| formula | symmetry | method | estimated band-gap energy [eV] |
|---|---|---|---|
| Ba-Rh compound Ba2Rh | Cmcm, no. 63 | ML-r2SCAN meta-GGA | 0.00 |
| Ga2Ca3Si4O14 | C2/c, no. 15 | ML-r²SCAN+U | 5.16 |
| W7Ir2TcCo2Be3 | Cmmm, no. 65 | ML-r2SCAN meta-GGA | 0.00 |
| ZnAlPSe | Pmn21 | ML-r2SCAN meta-GGA | 2.46 |
| Sr6Au5As | Immm | ML-r2SCAN meta-GGA | 0.00 |
| Ba3Ca2Al4P2Pd | I-4m2, no. 119 | ML-r²SCAN+rVV10 | 0.00 |
| Mo-Ni-Ru compound MoNiRu | P21/m, no. 11 | ML-r2SCAN meta-GGA | 0.00 |
| Sc6Co3Si4Ir11 | P4/mbm, no. 127 | ML-r2SCAN meta-GGA | 0.00 |